Approximate values from a learned model for possibly hypothetical materials (not simulated directly)

At the ML-r2SCAN level, Ba4InPO8 [Cmmm] shows a static dielectric constant of 19.7.